Surrogate-model predictions

* bixbyite Y2O3, aluminum substituting for yttrium paired with boron on the yttrium site: ML-HSE06 binding energy of the neutral pair 0.58 eV
* 4H-SiC (P63mc), C on Si's site next to Cl on Si's site: ML-HSE06 binding energy at E_F = mid-gap 0.78 eV
* polar orthorhombic HfO2, Se_O-Ti_Hf complex: ML-HSE06 association energy for Se_O(0) + Ti_Hf(-2) → Se_O–Ti_Hf(-2) 0.7 eV
* theta-Al2O3, N_O substitutional defect as a nearest neighbour of substitutional Br on the O site: ML-HSE06 fixed-charge binding energy for Br_O(+1) + N_O(0) → Br_O–N_O(+1) 0.25 eV
* InGaZnO4 (P2/m), Ge_Zn substitution paired with Y on the Ga site, an ordered alloy: ML-estimated HSE06 association energy for Ge_Zn(+2) + Y_Ga(0) → Ge_Zn–Y_Ga(+2) 0.08 eV
* wurtzite GaN, Sn_Ga substitutional defect next to one Be atom in an interstitial position: ML-predicted HSE06 complex binding energy, Sn_Ga(+1) + Be_i(+2) + 2 e⁻ → Sn_Ga–Be_i(+1) 0.06 eV
* wurtzite BeO (P63mc), S at an O site next to a Li_i interstitial: ML-estimated HSE06 stabilization energy of the pair in S_O(0) + Li_i(+1) → S_O–Li_i(+1) 0.18 eV
* rutile SnO2, Ga_Sn-Zr_Sn complex: ML-predicted HSE06 binding energy (positive if they attract) (Ga_Sn(+1) + Zr_Sn(0) → Ga_Sn–Zr_Sn(+1)) 0.29 eV
* bulk hexagonal BN, Ca on the B site paired with an extra, interstitial K atom: ML-HSE06 complex binding energy, Ca_B(0) + K_i(+1) → Ca_B–K_i(+1) 1.37 eV
* CuAu-I ordered InGaAs2 (P-4m2), interstitial F next to interstitial N, an ordered alloy: ML-estimated HSE06 E_B (neutral) 1.16 eV
* diamond cubic Si (Fd-3m), nearest-neighbor pair of an extra, interstitial Fe atom and S substituting for Si: surrogate HSE06 Fermi-level-dependent binding energy at the conduction band's bottom 0.96 eV
* C (Fd-3m), Cl on C's site next to Ge on C's site: estimated HSE06 binding energy (positive if they attract) (Fermi level at the valence band's top) -0.06 eV
* B4 ZnO, Si on Zn's site next to interstitial Co: ML-estimated HSE06 neutral binding energy -0.86 eV
* ZnTe (F-43m), complex of the F_i defect and the P_Te substitutional defect at nearest-neighbour separation: ML-estimated HSE06 binding energy of the neutral pair 1.12 eV
* zircon-type ZrSiO4, nearest-neighbour configuration of the Cd_Zr substitutional defect and a single F atom replacing O: ML-estimated HSE06 binding energy of the pair in charge state +1 0.49 eV
* fluorite CaF2, complex of an Y atom occupying a Ca site and Zn in place of one Ca atom: estimated HSE06 binding energy (positive if they attract) (Y_Ca(+1) + Zn_Ca(-2) → Y_Ca–Zn_Ca(-1)) 1.25 eV
* alpha-tin monoxide, vanadium interstitial neighboring a Mg atom occupying a Sn lattice site: ML-estimated DFT-HSE06 binding energy (positive if they attract) (Mg_Sn(-2) + vanadium_i(+3) → Mg_Sn–vanadium_i(+1)) 2.28 eV
* zinc-blende GaAs, nearest-neighbor pair of Si in place of one Ga atom and Mn on the Ga site: ML-estimated HSE06 binding energy with the Fermi level at the conduction band's bottom 0.34 eV
* diamond-cubic Ge (Fd-3m), calcium atom occupying a germanium site paired with a fluorine interstitial: ML-estimated HSE06 energy released by the reaction Ca_Ge(0) + F_i(+1) → Ca_Ge–F_i(+1) 1.3 eV
* wurtzite AlN (P63mc), lanthanum in place of one aluminum atom paired with silicon substituting for nitrogen: ML-HSE06 fixed-charge binding energy (q = -1) 0.07 eV
* hexagonal La2O3 (P-3m1), complex of a single Al atom replacing La and substitutional S on the O site at nearest-neighbour separation: surrogate HSE06 Fermi-level-dependent binding energy at the conduction band's bottom 0.48 eV
* quartz (SiO2) (P3221), lithium atom occupying a silicon site paired with an extra, interstitial potassium atom: estimated HSE06 binding energy when E_F lies at the valence band's top 0.22 eV
* anatase (TiO2), Ba_Ti-K_Ti complex: surrogate HSE06 complex binding energy for total charge -1 1.28 eV
* bulk 2H-MoS2, As on the Mo site paired with Ti in place of one Mo atom: surrogate HSE06 pair binding energy (As_Mo(-1) + Ti_Mo(-2) → As_Mo–Ti_Mo(-3)) -0.72 eV
* monoclinic ZrO2, one N atom in place of a host O atom and the Mn_Zr substitutional defect on neighbouring sites: ML-estimated HSE06 binding energy, neutral complex from neutral partners 1.15 eV
* zinc-blende ZnS, In_Zn-Si_Zn complex: ML-estimated HSE06 binding energy of the +3 complex -0.73 eV
* HfZrO4 (Pc), P_O-Ti_Hf pair, an ordered alloy: surrogate HSE06 complex binding energy with E_F at the host's own trapped hole's level 1.21 eV
* 2H-WS2, complex of interstitial K and the C-on-S substitution at nearest-neighbour separation: ML-HSE06 complex binding energy with E_F at mid-gap 0.76 eV
* SiGe, ordered as zinc blende (the real alloy is random), single Nb atom replacing Si and one Al atom in place of a host Si atom on neighbouring sites: surrogate HSE06 Fermi-level-dependent binding energy at mid-gap 0.22 eV
* sinoite (Si2N2O), first-neighbour pair formed by Re at a site normally held by Si and the C-on-N substitution: ML-estimated HSE06 binding energy for C_N(0) + Re_Si(+1) → C_N–Re_Si(+1) 1.12 eV
* zinc-blende ZnSe, Re on Zn's site next to Si on Se's site: ML-estimated HSE06 binding energy (positive if they attract) (Re_Zn(+1) + Si_Se(-1) → Re_Zn–Si_Se(0)) 1.47 eV
* cubic In2O3, Al_In-Sb_In complex: ML-estimated HSE06 binding energy of the +2 complex 0.07 eV